Surrogate-model predictions

Ge (Fd-3m), Li hopping via vacancies, diamond-cubic, on Ge's site, paired with a vacancy of Ge, charge +1
functional: ML-estimated r2SCAN
kinetic barrier to long-range diffusion: 0.97 eV

ZnSe, Ti_Zn with a neighbouring V_Zn with charge -2, zinc-blende
functional: estimated r2SCAN
long-range migration barrier: 1.62 eV

MgO (Fm-3m), Na on Mg's site next to interstitial Co
functional: ML-predicted HSE06
binding energy in the neutral charge state: 5.81 eV

ferroelectric orthorhombic HfO2, S on O's site next to W on Hf's site
functional: ML-HSE06
remark: shallow levels aren't counted
+2/+1 thermodynamic level (from VBM): 3.12 eV

C (Fd-3m), Ge atom occupying a C site paired with an extra, interstitial Cu atom
functional: ML-HSE06
remark: shallow levels aren't counted
transition level above valence band (+1/0): 3.33 eV

monoclinic ZrO2 (P21/c), vacancy on the Zr sublattice and a single Y atom replacing Zr on neighbouring sites
functional: estimated HSE06
binding energy for E_F pinned at the conduction band's bottom: -0.5 eV

quartz-type GeO2, substitutional Be on the Ge site with Si on the Ge sublattice as its nearest neighbour
functional: ML-estimated HSE06
remark: shallow levels aren't counted
(0/-1) level measured from the valence band maximum: 2.5 eV

α-quartz SiO2, complex of K in place of one Si atom and Sn at a Si site
functional: surrogate HSE06
binding energy (positive if they attract) (K_Si(+1) + Sn_Si(0) + h⁺ → K_Si–Sn_Si(+2)): 0.84 eV